Machine-learning estimates for possibly hypothetical materials (not simulated directly):

With ML-r2SCAN, we obtain for a CoSn2 contact to Si(110), with H segregation a specific interfacial energy of 0.62 J m⁻².
With ML-r2SCAN, we obtain for a Ni2Ge contact to ZnTe(001) a specific interfacial energy of 1.24 J m⁻².
With ML-r2SCAN, we obtain for an Yb3Ge5 contact to AlAs(110) a specific interfacial energy of 0.23 J m⁻².
Calculations on IrSi on GaAs(110) with ML-r2SCAN yield a specific interfacial energy of 1.35 J m⁻².
Calculations on ZrH on ZnTe(110) with ML-r2SCAN yield a specific interfacial energy of 0.16 J m⁻².
With ML-r2SCAN, we obtain for an YCu2 contact to In2AsP(001) a specific interfacial energy of -1.07 J m⁻².
Calculations on a ZrGa contact to Cd2SeTe(001) with ML-r2SCAN yield a specific interfacial energy of -0.23 J m⁻².
Calculations on LaOs2 on AlP(110) with ML-r2SCAN yield a specific interfacial energy of -0.59 J m⁻².
With ML-r2SCAN, we obtain for a Zr5Pb3 contact to AlN(0001) a specific interfacial energy of 1.90 J m⁻².
Calculations on a TaRh3 contact to InGaAs2(001) with ML-r2SCAN yield a specific interfacial energy of 0.83 J m⁻².
With ML-r2SCAN, we obtain for a MgPd contact to Si(001) a specific interfacial energy of 0.54 J m⁻².
Calculations on a MoSi2 contact to AlSb(001) with ML-r2SCAN yield a specific interfacial energy of 1.95 J m⁻².
Calculations on VPt2 on SiGe(001) with ML-r2SCAN yield a specific interfacial energy of -0.18 J m⁻².
With ML-r2SCAN, we obtain for PtSi on H-terminated diamond(001) a specific interfacial energy of 1.49 J m⁻².
Calculations on a Ni2Ge contact to InAlAs2(001) with ML-r2SCAN yield a specific interfacial energy of 1.09 J m⁻².
Calculations on a HfGe2 contact to GaAs(001) with ML-r2SCAN yield a specific interfacial energy of 0.23 J m⁻².
Calculations on a Ni2P contact to GaP(001) with ML-r2SCAN yield a specific interfacial energy of 0.98 J m⁻².
With ML-r2SCAN, we obtain for an YPt3 contact to In2AsP(110) a specific interfacial energy of 0.16 J m⁻².
With ML-r2SCAN, we obtain for a PtBi2 contact to Cd2SeTe(001) a specific interfacial energy of 0.61 J m⁻².
With ML-r2SCAN, we obtain for an Er contact to AlAs(001) a specific interfacial energy of -2.15 J m⁻².
With ML-r2SCAN, we obtain for a ZrIr3 contact to InP(110) a specific interfacial energy of 0.42 J m⁻².
Calculations on a PtSn2 contact to InAlP2(001) with ML-r2SCAN yield a specific interfacial energy of 0.77 J m⁻².
With ML-r2SCAN, we obtain for a PdGe contact to diamond(110) a specific interfacial energy of 4.35 J m⁻².
With ML-r2SCAN, we obtain for a Gd3Si5 contact to c-BN(001) a specific interfacial energy of 3.13 J m⁻².